Predictions of a model fitted to DFT for materials that may not exist:

* rhombohedral rubidium chromium selenide RbCrSe2 (space group #160): ML-HSE06 estimated band gap 1.75 eV
* rhombohedral copper lanthanum iron sulfide CuLaFeS4 (space group #166): ML-HSE06 estimated band gap 0.00 eV
* monoclinic CsLu2C3F8 (space group #14): ML-HSE06 estimated band gap 2.90 eV
* orthorhombic C4H9FNO3P (space group #19): ML-HSE06 estimated band gap 7.45 eV
* Na2Mo3Te3O16 (space group C2): an ML model of an optimally tuned hybrid with spin-orbit coupling estimated band gap 4.32 eV
* WV3O8 (space group P4/nmm): ML-HSE06 estimated band gap 1.09 eV
* CdAlON (space group Pca21): ML-HSE06 estimated band gap 2.29 eV
* orthorhombic rhenium technetium tungsten nitride Re3Tc9W4N4 (space group #63): ML-HSE06 estimated band gap 0.00 eV